Rough figures, taken from calculations and perturbed at random

approximate HSE06 run on monoclinic HfO2, Mg on Hf's site next to interstitial H (remark: the host may rearrange around Mg_Hf–H_i(+1)) finished: thermodynamic +1/-1 level above the valence band = 0.48 eV
approximate HSE06 run on monoclinic ZrO2 in P21/c, nearest-neighbour configuration of a single Cl atom replacing O and Mg occupying one Zr site (remark: the host may rearrange around Cl_O–Mg_Zr(+1)) finished: transition level for +3/+1 relative to the VBM = 0.11 eV